Surrogate-model predictions

orthorhombic LiC(101)/hexagonal AgAlO2(10-10) interface
functional: surrogate r2SCAN+rVV10
work of separation: 0.57 J/m²

I4/mmm SrGa4(101) on F-43m ZnTe(110)
functional: surrogate r2SCAN+rVV10
remark: this method failed a lab check: work of separation
work of separation: 0.64 J/m²

tetragonal Ba2HfS4(001)/cubic RbF(100) interface
functional: surrogate r2SCAN+rVV10
work of separation: 0.36 J/m²

cubic MgAg(110)/cubic KMgH3(110) interface
functional: surrogate r2SCAN+rVV10
remark: this method failed a lab check: work of separation
work of separation: 0.81 J/m²